| Compound | Symmetry | System | Method | Remark | Result |
|---|---|---|---|---|---|
| Na2LiPaS4 | C2, #5 | - | ML-r2SCAN+rVV10 | - | hole mass 1.91 m_e |
| Ga3SbSe3 | R3m | Ga on Sb's site | ML-DD-RSH-CAM | further charges may be stable | transition level above valence band (+1/0) 0.36 eV |
| In0.8125Al0.1875As0.5625P0.4375/Ge1−xSnx (x = 0.125) heterojunction, strained to Si0.5Ge0.5 (110) | - | - | ML-HSE06 + SOC | this method failed a lab check | hole barrier from the first layer into the second -0.86 eV |
| SnHf2CoP4 | Cmcm, #63 | - | ML-r²SCAN | - | predicted band gap 0.00 eV |
| Be-doped W at 700 K | - | - | ML-r²SCAN | - | free energy of segregation to grain boundaries -1.85 eV |
| tetragonal LaCuOS(001)/tetragonal ZrO2(100) | - | - | ML-r2SCAN+rVV10 with HSE06 band edges | - | valence offset (film less substrate) 2.87 eV |
| In2GaAs3 | I-4m2, #119 | single Ga ↔ In site swap, charge: 0 | ML-r2SCAN+rVV10 | - | energy to exchange two nearby atoms -0.11 eV |
| SrV2O6 | C2/m, #12 | - | ML-r²SCAN | - | electronic permittivity 3.76 |
| amorphous La59Si25Al16 oxide | - | - | ML-r2SCAN+rVV10 | a learned potential made the glass | density 5.11 g/cm³ |
| Sr2CdIn3O8 | Pm-3m, #221 | - | ML-r²SCAN | without LO-TO splitting | highest zone-center phonon 588 cm-1 |
| crystalline TaOs on amorphous HfO2 | - | - | ML-r²SCAN | a learned potential made the glass | unrelaxed work of separation 3.60 J/m² |
| Rh5AsS4 | I4/m | - | ML-r²SCAN | - | resistivity at 300 K 48 μΩ cm |
| AlP/Al0.5625Ga0.4375P on GaAs(001) | - | - | ML-HSE06 + SOC | this method failed a lab check | hole barrier from the first layer into the second -0.27 eV |
| Ti3Ru2Au | P4/mmm, #123 | - | ML-r²SCAN | - | formation energy -0.64 eV/atom |
| non-crystalline Hf–Al–La–O (24.9 at.% Hf, 7.4 at.% Al, 2.8 at.% La and 65 at.% O) | - | - | ML-r2SCAN+rVV10 | a learned potential made the glass | Young's modulus 142 GPa |
| CaAg2Au4Ge | R-3m, #166 | neutral Ag vacancy defect, Ag-rich growth conditions | ML-r²SCAN | - | formation energy 0.29 eV |
| amorphous Hf49La42Zr9 oxynitride with 25% N | - | - | ML-r2SCAN+rVV10 | a learned potential made the glass | formation energy -3.20 eV/atom |
| MgS1−xTex (x = 0.6875)/CdS1−xTex (x = 0.6875) heterojunction, strained to CdTe (001) | - | - | ML-HSE06 + SOC | this method failed a lab check | electron barrier from the first layer into the second -1.06 eV |
| Al0.6875Ga0.3125Sb/In0.25Al0.625Ga0.125As0.3125Sb0.6875 on InP(001) | - | - | ML-HSE06 + SOC | this method failed a lab check | hole barrier from the first layer into the second 0.17 eV |
| amorphous Zr56Co25Ti12Cu7 | - | - | ML-r²SCAN | a learned potential made the glass | density 6.93 g/cm³ |
| non-crystalline Zn–Mg–Si–O (35.4 at.% Zn, 10.2 at.% Mg, 2.9 at.% Si and 51.5 at.% O) | - | - | ML-r2SCAN+rVV10 | a learned potential made the glass | Young's modulus 94 GPa |
| FrLi2Al6Sb3Te6 | P-4m2, #115 | - | ML-r²SCAN | - | formation energy -0.67 eV/atom |
| MnVO4 | C2/m, #12 | single Mn ↔ V site swap, charge: 0 | ML-r2SCAN+U | - | energy to exchange two nearby atoms 1.36 eV |
| Ba(HMoO3)2·4H2O | C2/c, #15 | - | ML-r2SCAN and r2SCAN+rVV10 | - | static dielectric constant 7.0 |
| In26GaP27 | F-43m | - | ML-r²SCAN | - | electronic permittivity by r2SCAN 9.6 |
| Ru4Se11 | Cc, #9 | - | ML-HSE | - | predicted band gap 1.00 eV |
| Ca5Nb2Fe6Co3 | C2/m, #12 | - | ML-r²SCAN | - | bulk modulus 64 GPa |
| NpNb6Te8 | R-3, #148 | - | ML-r²SCAN | - | predicted band gap 0.00 eV |
| Zr4Ga7CoNi4O24 | R-3, #148 | - | ML-r2SCAN+U | without LO-TO splitting | highest zone-center phonon 749 cm-1 |
| Pd2B | I4/mcm, #140 | - | ML-GGA-PBEsol | - | bulk modulus 226 GPa |
| non-crystalline Al–Mg–Si–O (22.8 at.% Al, 15.2 at.% Mg, 4.2 at.% Si and 57.8 at.% O) | - | - | ML-r2SCAN+rVV10 | a learned potential made the glass | formation energy -3.11 eV/atom |
| NiPdTe2 | Immm, #71 | (015) surface | ML-RPBE | - | adsorption energy of N by RPBE 2.09 eV |